Rough figures, taken from calculations and perturbed at random

approximate HSE06 run on baddeleyite-type HfO2, Hf-site Ca next to Hf-site Si (remark: the host may rearrange around Ca_Hf–Si_Hf(0); the host may rearrange around Ca_Hf(0)) finished: pair binding energy for (Ca_Hf–Si_Hf)× formed from Ca_Hf× + Si_Hf× (positive means attraction) = 1.41 eV
approximate HSE06 run on 3C-SiC (F-43m), Al on Si's site next to B on Si's site finished: pair binding energy for (Al_Si–B_Si)′ formed from Al_Si′ + B_Si× (positive means attraction) = -0.01 eV
approximate HSE06 run on diamond-cubic Ge (Fd-3m), As on Ge's site next to Sb on Ge's site finished: pair binding energy for neutral pair from neutral constituents (positive means attraction) = 0.43 eV
approximate HSE06 run on beta-Ga2O3, Ga-site Be next to an O vacancy defect finished: pair binding energy for neutral pair from neutral constituents (positive means attraction) = 1.68 eV